Estimated by a model fitted to DFT

ZnAl2O4(111)/SnNb2O6(100) by ML-predicted r2SCAN+rVV10 => work of separation W_sep 2.2 J/m²
CuAl2(110)/KCl(110) by ML-predicted r2SCAN+rVV10 (remark: this method failed a lab check: work of separation) => work of separation W_sep 0.36 J/m²
SnSe2(0001)/SrZnO2(001) by ML-predicted r2SCAN+rVV10 => work of separation W_sep 0.52 J/m²
P63/mmc Na3As(10-10) on Pnma SrZnO2(101) by ML-predicted r2SCAN+rVV10 => work of separation W_sep 1.04 J/m²
BPO4(100)/NaI(110) by ML-predicted r2SCAN+rVV10 => work of separation W_sep 0.42 J/m²
Cu2SnTe3(010)/CaTi2O4(021) by ML-predicted r2SCAN+rVV10 => work of separation W_sep 1.52 J/m²
Ag(100)/Rb2HgO2(001) by ML-predicted r2SCAN+rVV10 (remark: this method failed a lab check: work of separation) => work of separation W_sep 0.33 J/m²
Sr3Sn2O7(100)/SiGe(110) by ML-predicted r2SCAN+rVV10 => work of separation W_sep 0.88 J/m²
TiTc(110)/VB2(10-12) by ML-predicted r2SCAN+rVV10 => work of separation W_sep 4.74 J/m²
Cu3Ge(001)/V(110) by ML-predicted r2SCAN+rVV10 => work of separation W_sep 3.81 J/m²
NiSb(10-10)/MgPd(111) by ML-predicted r2SCAN+rVV10 => work of separation W_sep 2.14 J/m²
Cr2AlC(0001)/BaSe3(100) by ML-predicted r2SCAN+rVV10 (remark: this method failed a lab check: work of separation) => work of separation W_sep 3.35 J/m²